Calculated results with some random noise added

[approximate HSE06] bixbyite In2O3 (Ia-3), first-neighbour pair formed by a single Hf atom replacing In and a single In vacancy (remark: the host may rearrange around Hf_In–v_In(+1)): binding energy (Fermi level at mid-gap) = 0.78 eV
[approximate HSE06] 4H-SiC, complex of Be in place of one Si atom and S in place of one C atom: binding energy for all-neutral constituents = 6.9 eV
[approximate HSE06] α-Al2O3, complex of substitutional hafnium on the aluminum sublattice and a vacancy on the oxygen site: complex binding energy, Hf_Al(+1) + v_O(+2) → Hf_Al–v_O(+3) = -1.03 eV
[approximate HSE06] wurtzite AlN, nearest-neighbour configuration of Ge at a site normally held by Al and the Zn_Al substitutional defect: stabilization energy of the pair in Ge_Al(+1) + Zn_Al(-1) → Ge_Al–Zn_Al(0) = 0.59 eV
[approximate HSE06] β-Ga2O3, Al on Ga's site next to Hf on Ga's site: pair binding energy at total charge +1 = 0.13 eV
[approximate HSE06] h-BN, Al on B's site next to B on N's site (remark: B_N(+1) may not be converged): energy gain upon Al_B(0) + B_N(+1) + h⁺ → Al_B–B_N(+2) = 2.83 eV
[approximate HSE06] monoclinic HfO2, vacancy left by a missing O atom adjacent to Mg on the Hf sublattice: fixed-charge binding energy (q = -1) = 0.78 eV
[approximate HSE06] monoclinic ZrO2 (P21/c), complex of Ca substituting for Zr and La in place of one Zr atom (remark: the host may rearrange around Ca_Zr–La_Zr(-1); the host may rearrange around Ca_Zr(0)): binding energy of the pair in charge state -1 = 0.72 eV